# Estimates from a network trained on simulations for materials that may not exist

1. glassy Sr₀.₆₉Si₀.₂₂Sc₀.₀₉O₁.₂₇: an ML model of a learned potential density 4.0 g/cm³
2. glassy aluminum yttrium oxynitride (Y/(Al+Y) = 0.24, N/(N+O) = 0.29): an ML model of a learned potential density 3.6 g/cm³